Learned estimates of DFT results for known or invented materials (not first-principles results)

Within ML-r²SCAN, the (210) surface of Ni2Sn in Pnma is found to have a meta-GGA (r2SCAN) adsorption energy for *N of 0.2 eV.